crystal; space group; functional; result
Ca4CuP3; P63/mmc, no. 194; ML-r2SCAN; largest frequency gap in the phonon band structure 4 cm-1
YBiO3; R-3, no. 148; ML-r2SCAN; electron polaron mass 1.18 m_0